ML-r2SCAN+U+rVV10 predicts that Cu1 O4 S1 in Cmcm, No. 63 has a net magnetic moment μ of 0.000 μB/atom.

ML-r2SCAN+rVV10 gives Ac3 In3 S8 Ti1 in R-3m, No. 166 a phonon free energy at 298 K of -41 meV/atom.

ML-r2SCAN+rVV10 shifted to the HSE06 gap gives Na3 Nb1 O12 Si3 Zr1 in Cc, No. 9 a photovoltaic efficiency limit of a 0.5 μm film from direct optical transitions of 0.0 %.

ML-r2SCAN predicts that the (010) surface of Gd2 Ge2 O7 in P-1, No. 2 has a predicted E_gap at the surface of 3.85 eV.